monoclinic NbO4Rh (space group C2/m) / ML-r2SCAN meta-GGA / electron band mass: 0.93 m₀
Mn8In7PoO24 (space group P-1) / ML-r2SCAN+U / electron band mass: 1.84 m₀
Sr2Ca4Mn3O9 (space group C2/c) / ML-r2SCAN+U / electron band mass: 0.54 m₀
K2CuAlAs2 (space group Ibam) / ML-r2SCAN+rVV10 / electron band mass: 0.252 m₀
triclinic Cs4H4O16SeTe3 (space group P1) / ML-r2SCAN meta-GGA / electron band mass: 0.86 m₀
rhombohedral BaF6Mn (space group R-3) / ML-r2SCAN+U / electron band mass: 7.3 m₀
CaGd2Te4 (space group P2/m) / ML-r2SCAN+rVV10 / electron band mass: 0.41 m₀
Cs2Rb3Tl3Cu3Cl14 (space group R3) / ML-r2SCAN+rVV10 / electron band mass: 13.2 m₀
HoMoO4Br (space group P-1) / ML-r2SCAN meta-GGA / electron band mass: 1.76 m₀
orthorhombic At2Ba7Cl12 (space group Pnnm) / ML-r2SCAN+rVV10 / electron band mass: 0.69 m₀
Ca2MnSb2 (space group Cmc21) / ML-r2SCAN+rVV10 / electron band mass: 0.48 m₀
monoclinic CaGe2MgS6 (space group C2/c), carriers: electrons / ML-HSE06 with spin-orbit coupling where it matters, over all directions / electron band mass: 0.66 m₀
tetragonal BaF6SrTi (space group P4/nmm) / ML-r2SCAN+U / electron band mass: 4.6 m₀
orthorhombic COTeTh2 (space group Cccm) / ML-r2SCAN+rVV10 / electron band mass: 0.68 m₀
tetragonal Ag4MoSe8W (space group I-42d) / ML-r2SCAN+rVV10 / electron band mass: 1.90 m₀
rhombohedral Ca4Cr3F20In (space group R32) / ML-r2SCAN+U / electron band mass: 6.3 m₀
MgAs4 (space group P41212) / ML-HSE06 with spin-orbit coupling where it matters, over all directions / electron band mass: 0.77 m₀
monoclinic F6LiNa5 (space group C2/m) / ML-r2SCAN meta-GGA / electron band mass: 0.58 m₀
orthorhombic C2CsK (space group Pnma) / ML-r2SCAN meta-GGA / electron band mass: 1.34 m₀
Fr2Rb3Al5Cl20 (space group Pnma) / ML-r2SCAN+rVV10 / electron band mass: 0.46 m₀
trigonal InO8ScSi2Sr (space group P-3c1) / ML-r2SCAN meta-GGA / electron band mass: 0.53 m₀
Pd5Ga4O16 (space group C2/m) / ML-r2SCAN meta-GGA / electron band mass: 1.75 m₀
GaTa2F11 (space group P63/mmc) / ML-r2SCAN meta-GGA / electron band mass: 7.4 m₀
triclinic CdN6O18Ti2 (space group P1) / ML-r2SCAN meta-GGA / electron band mass: 15.1 m₀
tetragonal MoN4Zn3 (space group I-42m) / ML-r2SCAN meta-GGA / electron band mass: 0.93 m₀
SrZnOTe (space group Cmcm) / ML-r2SCAN+rVV10 / electron band mass: 0.32 m₀
Sr10Mn3Co2O15 (space group I4mm) / ML-r2SCAN meta-GGA / electron band mass: 1.97 m₀
trigonal Ce2O11Sm2SnSr2 (space group P-31m) / ML-r2SCAN meta-GGA / electron band mass: 31 m₀
NiFe2Cl6 (space group P-3m1) / ML-r2SCAN+U+rVV10 / electron band mass: 10.5 m₀
monoclinic Ca3F17In3Zn (space group P2_1) / ML-r2SCAN meta-GGA / electron band mass: 0.63 m₀
monoclinic LaRbSe4Sn2 (space group P2/m) / ML-r2SCAN+rVV10 / electron band mass: 0.47 m₀
Ti(SO4)2 (space group R3) / ML-r2SCAN meta-GGA / electron band mass: 8.6 m₀